# A fitted model's guesses for possibly hypothetical materials (not calculations)

We ran ML-r2SCAN on monoclinic Cs11O13Ta3 [Pm, No. 6] and found that its shear modulus is 8 GPa. We ran ML-r2SCAN+rVV10 on rhombohedral CoInSe3 [R3m, No. 160] and found that its shear modulus is 23 GPa. We ran ML-r2SCAN+rVV10 on trigonal La7S6Sb3 [P-31m, No. 162] and found that its shear modulus is 30 GPa. When monoclinic AuInIr2Ti2 [P2, No. 3] is calculated with ML-r2SCAN, the shear modulus is 60 GPa.